At the ML-r2SCAN+rVV10 level, a neutral vacant Bi site (Va_Bi) in Bi17H17S23 [P1] (Bi-rich) shows a defect formation enthalpy ΔH_f of 0.62 eV.
At the ML-r2SCAN level, a neutral Ba vacancy in Ba3CaZrO6 [R-3c] (Ba-rich) shows a defect formation enthalpy ΔH_f of 8.46 eV.
At the ML-r2SCAN+rVV10 level, a neutral vacant Cu site (Va_Cu) in Au3CuTe4 [C2/m] (Cu-rich) shows a defect formation enthalpy ΔH_f of 0.51 eV.
At the ML-r2SCAN level, a neutral vacant Cu site (Va_Cu) in SnCu4Hf3Ba4Se12 [Pnma] (Cu-rich) shows a defect formation enthalpy ΔH_f of 0.15 eV.